# A fitted model's guesses for known or invented materials

According to ML-DFT-r2SCAN, MoCu2V2Nb3Mg [P-3m1, No. 164] has a R at λ = 633 nm of 61.2 %.

At the ML-DFT-r2SCAN level, MoV14TaLa [P4/mmm, No. 123] shows a R at λ = 633 nm of 57.1 %.

At the ML-DFT-r2SCAN level, CuPt3Y2Sb4 [P-4m2, No. 115] shows a R at λ = 633 nm of 51.7 %.

At the ML-DFT-r2SCAN level, TaAg2Y [P-4m2, No. 115] shows a R at λ = 633 nm of 55.8 %.

At the ML-DFT-r2SCAN level, SrLa2Al2Ag6Ir4 [Cm] shows a R at λ = 633 nm of 56.3 %.

At the ML-DFT-r2SCAN level, Ca3MgPt3 [Cmcm] shows a R at λ = 633 nm of 52.2 %.

According to ML-DFT-r2SCAN, Gd3AsP2 [I4/mmm] has a R at λ = 633 nm of 36.1 %.

According to ML-DFT-r2SCAN, Ni8Cr4Y9Sr3 [P1, No. 1] has a R at λ = 633 nm of 53.2 %.